The (001) facet of MoIn2O5 [Aea2] was studied in ML-r²SCAN+U, where its ionization potential equals 5.35 eV.
A Mg atom occupying a Ga lattice site (Mg_Ga) in Ga5P3Se3 [Pmm2] was studied in ML-r²SCAN with HSE06 band edges (remark: further charges may be stable), where its transition level above valence band (0/-1) equals 0.44 eV.
Within ML-r²SCAN, the (210) facet of Heusler GaCo2Sc is found to have a work function of 3.71 eV.
Within ML-r²SCAN+rVV10, dititanium oxide (01-11) [P-3m1] covered by silica(001) [P41212] (remark: this method failed a lab check) is found to have a work of separation of 2.75 J/m².
amorphous 29.9B2O3·50.6SiO2·19.5ZrO2 was studied in ML-r²SCAN+rVV10 (remark: a learned potential made the glass), where its formation energy equals -2.87 eV/atom.
NiCrMgI6 [P212121] was studied in ML-r²SCAN+U, where its bulk modulus equals 14.5 GPa.
BiScCrO7 [P-3] was studied in ML-r²SCAN+rVV10 (remark: without LO-TO splitting), where its top optical phonon equals 917 cm⁻¹.
Within ML-r²SCAN+rVV10, amorphous 63ZnO·30.1La2O3·6.8Y2O3 (remark: a learned potential made the glass) is found to have a density of 5.92 g/cm³.
Pt3NiRe2O20 [P21] was studied in ML-r²SCAN+rVV10, where its hole mass equals 13.8 m_e.
In3AgAs2Se2 [P-4m2] was studied in ML-r²SCAN+rVV10, where its mean lattice thermal conductivity with one isotope of each element at 300 K by the Boltzmann equation in r2SCAN equals 1.69 W/(m K).
Within ML-r²SCAN, SnAlTi4N2 [P-6m2] is found to have an estimated band gap of 0.00 eV.
InNi2Y2 [P4/mbm] was studied in ML-r²SCAN, where its energy of formation equals -0.50 eV per atom.
Within ML-r²SCAN+U, CrCu2O4 [Fd-3m] is found to have a shear modulus of 51 GPa.
amorphous Ni63Mo16B21 was studied in ML-r²SCAN (remark: a learned potential made the glass), where its density equals 8.74 g/cm³.
ordered GaSb0.125As0.875 [Pmm2] was studied in ML-G0W0 with spin-orbit coupling, where its estimated band gap equals 0.87 eV.
Within ML-HSE06+SOC, the In0.5625Al0.4375As0.75Sb0.25/GaPSb (Sb content 87.5%) heterojunction (substrate: AlP(001)) (remark: this method failed a lab check) is found to have a hole barrier from the first layer into the second of -0.63 eV.
Within ML-r²SCAN, amorphous Al0.44Si0.28Ta0.17Y0.11O1.316N0.329 (remark: a learned potential made the glass) is found to have an estimated gap with tail states of 3.16 eV.
P21H13CdNO4 [C2] was studied in ML-r²SCAN+rVV10, where its bulk modulus equals 14.7 GPa.
Within ML-r²SCAN+rVV10 with HSE06 band edges, a Se-site vacancy (V_Se) in ordered SrTe0.75Se0.25 [P-43m] (in the growth that favours it most) (remark: further charges may be stable) is found to have a formation energy with Fermi level in mid gap of 0.58 eV.
Within ML-r²SCAN, amorphous In42Si41P17 oxide (remark: a learned potential made the glass) is found to have a static dielectric constant of 8.0.
Within ML-r²SCAN+rVV10 with HSE06 band edges, a tantalum(110) [Im-3m] contact to antimony selenide (100) [Pnma], fit 2 (remark: this method failed a lab check) is found to have an electron barrier of 0.65 eV.
Within ML-r²SCAN+rVV10, AgCdLiGeTe2S2 [R3c] is found to have an energy of formation of -0.50 eV per atom.
The (011) facet of copper zirconate [P21] was studied in ML-r²SCAN, where its surface energy equals 1.18 J/m².
GaAsSe [P3m1] was studied in ML-r²SCAN, where its estimated band gap equals 0.90 eV.
Within ML-r²SCAN, WIr3 on InAs(110) is found to have an interface energy of 1.42 J/m².
HfGe on indium arsenide (110) was studied in ML-r²SCAN, where its interface energy equals 0.63 J/m².
Within ML-r²SCAN, the (111) surface of La3Fe2Al3 [C2/m] is found to have a work function of 2.91 eV.
Within ML-HSE06, amorphous Ge16Si8Sb10Te27Se39 (remark: a learned potential made the glass) is found to have an estimated gap without tail states of 1.81 eV.
Within ML-r²SCAN, Pt5Mg [Cmmm] is found to have an energy of formation of -0.44 eV per atom.
Within ML-r²SCAN+rVV10, MnP-type platinum silicide (210) with a molybdenum(110) overlayer (remark: this method failed a lab check) is found to have a work of separation of 3.75 J/m².
C4H4K2O6 [C2221] was studied in ML-r²SCAN and r²SCAN+rVV10, where its electronic permittivity equals 2.39.
Within ML-HSE06, a Li-site vacancy (V_Li) in SnLiPS [Pca21] (remark: further charges may be stable) is found to have a transition level above valence band (0/-1) of 0.58 eV.